Estimated by a model fitted to DFT

Task: estimate the estimated r2SCAN+rVV10 result for hexagonal Nb₅N₆ (0001) with a cubic Al (111) overlayer.
Answer: work of separation 1.9 J/m²

Q: What does estimated r2SCAN+rVV10 give for tetragonal NiSi₃P₄ (102) with an orthorhombic ZrO₂ (110) overlayer?
A: The work of separation is 1.9 J/m².

Q: What does estimated r2SCAN+rVV10 give for rhombohedral NaErS₂ (101̄4) with a tetragonal TlInSe₂ (110) overlayer?
A: The work of separation is 0.5 J/m².

Q: What does estimated r2SCAN+rVV10 give for P42/mnm CrO2(100) on F-43m ZnTe(110) (remark: this method failed a lab check: work of separation)?
A: The work of separation is 1 J/m².

Task: estimate the estimated r2SCAN+rVV10 result for P-3m1 MgCl2(0001) on P63/mmc YCuO2(11-20).
Answer: work of separation 0.3 J/m²

Q: What does estimated r2SCAN+rVV10 give for tetragonal NbGa₃ (101) with a hexagonal Tm (0001) overlayer?
A: The work of separation is 3.2 J/m².

Q: What does estimated r2SCAN+rVV10 give for orthorhombic CoGe₂ (111) with a tetragonal YSi₂ (101) overlayer?
A: The work of separation is 2.2 J/m².

Task: estimate the estimated r2SCAN+rVV10 result for monoclinic Cu₂SnS₃ (010) with a tetragonal CuAlSe₂ (110) overlayer.
Answer: work of separation 1.4 J/m²

Q: What does estimated r2SCAN+rVV10 give for cubic Nb (110) with an orthorhombic HfSi₂ (001) overlayer?
A: The work of separation is 3.8 J/m².

Q: What does estimated r2SCAN+rVV10 give for hexagonal Zr₅Si₃ (101̄1) with a tetragonal CoPt (100) overlayer?
A: The work of separation is 4.4 J/m².

Task: estimate the estimated r2SCAN+rVV10 result for rhombohedral PdCoO₂ (0001) with a tetragonal NbAs (001) overlayer.
Answer: work of separation 5.7 J/m²

Q: What does estimated r2SCAN+rVV10 give for rhombohedral RbLaO₂ (101̄4) with a cubic AgCl (100) overlayer?
A: The work of separation is 0.9 J/m².

Q: What does estimated r2SCAN+rVV10 give for I222 Ag2BaSnS4(100) on R-3m RbLaO2(10-14)?
A: The work of separation is 0.5 J/m².

Q: What does estimated r2SCAN+rVV10 give for cubic KH (100) with a cubic NiAl (110) overlayer (remark: this method failed a lab check: work of separation)?
A: The work of separation is 0.5 J/m².

Task: estimate the estimated r2SCAN+rVV10 result for cubic V₃Sb (111) with a hexagonal MgB₂ (101̄0) overlayer.
Answer: work of separation 6.1 J/m²

Task: estimate the estimated r2SCAN+rVV10 result for Pm-3m ScRh3(110) on P213 ZrOS(110) (remark: this method failed a lab check: work of separation).
Answer: work of separation 2.4 J/m²